# Predictions of a model fitted to DFT for materials that may not exist

Calculations on Pb₃O₂(OH)₂ in No. 82 with ML-HSE yield an estimated band gap of 3.37 eV.
With ML-r2SCAN+rVV10 with HSE06 band edges, we obtain for the Ti₂CCl₂–single-layer GaS interface (remark: this method failed a lab check) an electron barrier of 1.10 eV.
With ML-r²SCAN, we obtain for Y₂Zn₂Ir₇W₃ in No. 156 a formation energy of -0.46 eV per atom.
With ML-r2SCAN+U, we obtain for Zn3Co6N4 in C2/m (remark: without LO-TO splitting) a highest zone-center phonon of 783 cm⁻¹.
With ML-DD-RSH-CAM, we obtain for a copper dopant on a zinc site in Ba₂ZnGe₂O₇ in No. 113 (remark: further charges may be stable) a transition level above valence band (0/-1) of 5.74 eV.
With ML-r2SCAN+rVV10 with HSE06 band edges, we obtain for the Ag(111)/Si-terminated La₂SiO₅(010) interface an electron barrier of 2.43 eV.
With ML-r²SCAN, we obtain for NbGaPdO in No. 216 a bulk modulus of 172 GPa.
With ML-r2SCAN, quasi-harmonic to first order, we obtain for La4AlGa3Si6 in C2/m a mean linear thermal expansion at 300 K by r2SCAN of 12.5 10⁻⁶/K.
Calculations on the K(110)/Ti-terminated CaTiO₃(010) interface with ML-r2SCAN+rVV10 (remark: this method failed a lab check) yield a work of separation of 0.95 J/m².
Calculations on amorphous Si67Y33 oxide with ML-r²SCAN (remark: a learned potential made the glass) yield a formation energy of -3.20 eV/atom.
Calculations on a copper interstitial defect in TiGe₃O₈ in No. 14 with an ML model of the study of a defect (r2SCAN, against HSE06's band edges, with one trapped carrier's self-interaction removed) (remark: further charges may be stable) yield a defect's formation energy in mid-gap, under the growth that favours it of 2.13 eV.
With ML-r2SCAN+U and HSE06, we obtain for RbAg2FeNb2O8 in P-3 an electronic permittivity of 4.12.